Estimates, from a fitted model

# ML-estimated lattice constant c [nm]; ML-estimated highest phonon frequency [THz]
RbMnSn [P4/nmm] | 0.891, 6.52
Sr<sub>2</sub>CuTe<sub>0.76</sub>W<sub>0.24</sub>Se<sub>6</sub> [I4/m, No. 87] | 0.736, 7.97
In<sub>2</sub>B<sub>2</sub>S<sub>5</sub>Ga [P4/mbm, No. 127] | 0.708, 27.3
Ni<sub>10</sub>Fe<sub>2</sub>Lu [P4/nmm, No. 129] | 0.666, 9.08
ZrPr<sub>3</sub>Ge<sub>5</sub> [P6<sub>3</sub>/mcm, No. 193] | 0.617, 7.28
As2Ca0.6Co1.9Sr0.4 [I4/mmm] | 1.221, 8.47
BaNdSc<sub>0.1</sub>Fe<sub>0.9</sub>CuO<sub>5.08</sub> [P4/mmm, No. 123] | 0.869, 19.3
EuKSb [P4/nmm, No. 129] | 1.000, 4.37
TaMg [P6<sub>3</sub>/mmc, No. 194] | 0.781, 9.11
Re5H8O4 [I-4] | 0.523, 55.6
FeN<sub>0.999</sub>O<sub>0.001</sub> [P6<sub>3</sub>mc, No. 186] | 0.4319, 17.8
V<sub>2</sub>Co<sub>10</sub>Y [I4/mmm, No. 139] | 0.693, 9.57
KTeAg [P4/nmm, No. 129] | 0.751, 4.37
Ag<sub>3</sub>CaKC<sub>6</sub>N<sub>6</sub> [P312, No. 149] | 0.899, 59.9
Co<sub>10</sub>P<sub>3</sub>Zn [P-3m1, No. 164] | 0.4223, 12.9
Sm<sub>2</sub>Ni<sub>13.94</sub>Mn<sub>3.06</sub> [R-3m, No. 166] | 1.500, 9.00